Rough figures, taken from calculations and perturbed at random

1. 4H-SiC, Al_Si substitution paired with Ge substituting for Si: approximate HSE06 neutral complex dissociation energy 0.21 eV
2. crystalline InGaZnO4, with Ga and Zn ordered in rows, lithium on the zinc site paired with magnesium on the zinc site: approximate HSE06 energy gain upon Li_Zn(0) + Mg_Zn(0) → Li_Zn–Mg_Zn(0) -0.24 eV
3. HfZrO4 in Pc, W on Hf's site next to interstitial O, an ordered alloy: approximate HSE06 fixed-charge binding energy for W_Hf(0) + O_i(-2) → W_Hf–O_i(-2) 0.12 eV